Machine-learning estimates, not calculations

formula	method	remark	W$_{sep}$ [J/m^2]
P6$_3$/mmc Cd(10$\bar{1}$0) on Pm$\bar{3}$m PaIr$_3$(110)	ML-predicted r²SCAN+rVV10	-	3.35
P4/mmm FePt(001) on I4/mmm Ca4Bi2O(001)	ML-predicted r²SCAN+rVV10	this method failed a lab check: work of separation	1.5
Cmce Ga(100) on P$\bar{3}$m1 Ta$_2$C(01$\bar{1}$1)	ML-predicted r²SCAN+rVV10	-	2.65
I4/mmm Hf$_3$Te$_2$(001) on Pnma Pt$_2$Ge$_3$(100)	ML-predicted r²SCAN+rVV10	-	0.9
P$\bar{4}$2$_1$c Pd$_4$Se(110) on P4/nmm PaAs$_2$(001)	ML-predicted r²SCAN+rVV10	-	2.76
Pm-3m LiTl(100) on P3121 AlPO4(0001)	ML-predicted r²SCAN+rVV10	this method failed a lab check: work of separation	1.84
R$\bar{3}$m Bi$_2$Te$_2$Se(0001) on P$\bar{3}$m1 Ge$_2$As$_2$Te$_5$(0001)	ML-predicted r²SCAN+rVV10	-	0.31
P2$_1$3 RhSi(110) on Fm$\bar{3}$m Cu(100)	ML-predicted r²SCAN+rVV10	-	2.89